Estimated by a model fitted to DFT

Pm-3m LaMg(111) on P6/mmm NbAu2(10-10) by estimated r2SCAN+rVV10 → work of separation 3.7 J/m²
P-4m2 InGaP2(100) [zincblende (110)] on Fm-3m Ba2MgWO6(110) by estimated r2SCAN+rVV10 → work of separation 0.75 J/m²
cubic YIr₂ (110) covered by tetragonal BaNb₄O₆ (001) by estimated r2SCAN+rVV10 → work of separation 1.94 J/m²
tetragonal CuAlS₂ (101) covered by rhombohedral Ba₃Nb₂O₈ (011̄2) by estimated r2SCAN+rVV10 → work of separation 1.23 J/m²
tetragonal CuAlSe₂ (101) covered by cubic ErMg (111) by estimated r2SCAN+rVV10 (remark: this method failed a lab check: work of separation) → work of separation 2.32 J/m²
cubic ZnTe (111)A covered by rhombohedral RbTbSe₂ (0001) by estimated r2SCAN+rVV10 → work of separation 0.33 J/m²
interface between Au (001) and NbC (110) by estimated r2SCAN+rVV10 (remark: this method has passed no lab check, and failed one on pairs that react) → work of separation 2.86 J/m²
Pm-3m TiRe(110) on P63/mmc Mo2GaC(0001) by estimated r2SCAN+rVV10 → work of separation 5.9 J/m²
cubic Cu₃Au (110) covered by cubic Co₂FeAl (100) by estimated r2SCAN+rVV10 → work of separation 3.34 J/m²
hexagonal TaB₂ (0001) covered by hexagonal Pm (0001) by estimated r2SCAN+rVV10 → work of separation 3.83 J/m²
P63/mmc Ta2AlC(0001) on P21/m Bi2In4S9(001) by estimated r2SCAN+rVV10 (remark: this method failed a lab check: work of separation) → work of separation 3.08 J/m²
cubic Sr₃BiN (110) covered by monoclinic Cu₂SiS₃ (010) by estimated r2SCAN+rVV10 → work of separation 1.17 J/m²
orthorhombic CuSe₂ (101) covered by cubic Ir₃Ge₇ (100) by estimated r2SCAN+rVV10 → work of separation 1.32 J/m²
rhombohedral RbNdSe₂ (0001) covered by rhombohedral Bi₄Te₃ (101̄4) by estimated r2SCAN+rVV10 → work of separation 0.4 J/m²
cubic MgRh₂O₄ (111) covered by hexagonal TaS₂ (0001) by estimated r2SCAN+rVV10 (remark: this method failed a lab check: work of separation) → work of separation 1.52 J/m²
orthorhombic CdP₂ (100) covered by orthorhombic SiSe₂ (100) by estimated r2SCAN+rVV10 → work of separation 0.21 J/m²
Al(111) on Sc-ended ScB2(11−21) (aluminium diboride structure) by estimated r2SCAN+rVV10 (remark: this method has passed no lab check, and failed one on pairs that react) → work of separation 1.97 J/m²
interface between Ta (110) and OsB₂ (110) by estimated r2SCAN+rVV10 (remark: this method has passed no lab check, and failed one on pairs that react) → work of separation 5.38 J/m²
hexagonal Tb (101̄1) covered by tetragonal Nb₃Si₂ (100) by estimated r2SCAN+rVV10 → work of separation 3.49 J/m²
orthorhombic BeO₂H₂ (101) covered by hexagonal Ti₂AlC (0001) by estimated r2SCAN+rVV10 (remark: this method failed a lab check: work of separation) → work of separation 1.7 J/m²
tetragonal Zr₅Te₄ (110) covered by tetragonal Co₂B (101) by estimated r2SCAN+rVV10 → work of separation 2.25 J/m²
cubic NdSe (100) covered by orthorhombic TaB (010) by estimated r2SCAN+rVV10 → work of separation 2.42 J/m²
monoclinic YTaO₄ (010) covered by cubic Na₂Te (110) by estimated r2SCAN+rVV10 → work of separation 0.5 J/m²
cubic CaSe (100) covered by tetragonal BaNb₇O₉ (001) by estimated r2SCAN+rVV10 (remark: this method failed a lab check: work of separation) → work of separation 1.32 J/m²
orthorhombic CrB₄ (100) covered by cubic MgPd (110) by estimated r2SCAN+rVV10 → work of separation 3.05 J/m²
Pm-3m NdCd(110) on I-42d CaGeN2(110) by estimated r2SCAN+rVV10 (remark: this method failed a lab check: work of separation) → work of separation 1.95 J/m²
cubic YZn (100) covered by tetragonal Hf₃Ge₂ (110) by estimated r2SCAN+rVV10 → work of separation 3.34 J/m²
interface between Be (0001) and Ti₂N (101) by estimated r2SCAN+rVV10 (remark: this method has passed no lab check, and failed one on pairs that react) → work of separation 3.19 J/m²
trigonal Ti₂O (011̄1) covered by hexagonal Hf (0001) by estimated r2SCAN+rVV10 → work of separation 3.53 J/m²
interface between In (101) and B₂O₃ (011̄1) by estimated r2SCAN+rVV10 (remark: this method failed a lab check: a work of adhesion's change between two substrates) → work of separation 0.24 J/m²
cubic KI (110) covered by tetragonal NiSi₃P₄ (100) by estimated r2SCAN+rVV10 → work of separation 0.28 J/m²
P63/mmc Ti(0001) on P6/mmm BaAg5(0001) by estimated r2SCAN+rVV10 → work of separation 3.07 J/m²